Formula	Theory	Wad (unrelaxed) [J/m²]
bismuth oxyiodide monolayer on a purple plague (111) electrode	ML-r2SCAN+rVV10	0.34
platinum diselenide monolayer on a titanium(112̄0) electrode	ML-r2SCAN+rVV10	5.71
gallium telluride monolayer on a palladium(100) electrode	ML-r2SCAN+rVV10	1.57
palladium diselenide monolayer on a titanium disulfide electrode	ML-r2SCAN+rVV10	0.28
bismuth oxyiodide monolayer on a nickel ditelluride electrode	ML-r2SCAN+rVV10	0.24
palladium diselenide monolayer on a tin(101) electrode	ML-r2SCAN+rVV10	0.57
monolayer SnSe on ZrSiS	ML-r2SCAN+rVV10	0.39
monolayer TiS3 on Ni(100)	ML-r2SCAN+rVV10	3.44
bismuth selenide monolayer on a ruthenium(112̄0) electrode	ML-r2SCAN+rVV10	5.01
bismuth oxybromide monolayer on a Ta₂Se electrode	ML-r2SCAN+rVV10	0.27
tin diselenide monolayer on a tin(100) electrode	ML-r2SCAN+rVV10	0.70
gallium(II) sulfide monolayer on a titanium carbide (100) electrode	ML-r2SCAN+rVV10	0.42
α-In₂Se₃ monolayer (octahedral indium down) on a cadmium(101̄0) electrode	ML-r2SCAN+rVV10	0.52
tin selenide monolayer on a hafnium ditelluride electrode	ML-r2SCAN+rVV10	0.33
WSi₂N₄ monolayer on a tantalum disulfide electrode	ML-r2SCAN+rVV10	0.33
monolayer PbI2 on Pb(111)	ML-r2SCAN+rVV10	0.25
zirconium trisulfide monolayer on a nickel(111) electrode	ML-r2SCAN+rVV10	2.45
tin disulfide monolayer on a Ti₂CCl₂ electrode	ML-r2SCAN+rVV10	0.23
gallium(II) sulfide monolayer on a titanium nitride (110) electrode	ML-r2SCAN+rVV10	1.87
monolayer InSe on ZrSiTe	ML-r2SCAN+rVV10	0.26
monolayer Bi2Se3 on Tl(0001)	ML-r2SCAN+rVV10	0.52
MoSSe monolayer (S side down) on a lead(100) electrode	ML-r2SCAN+rVV10	0.42
MoSSe monolayer (Se side down) on a dicalcium nitride electrode	ML-r2SCAN+rVV10	1.24
MoSi₂N₄ monolayer on a gallium(010) electrode	ML-r2SCAN+rVV10	0.25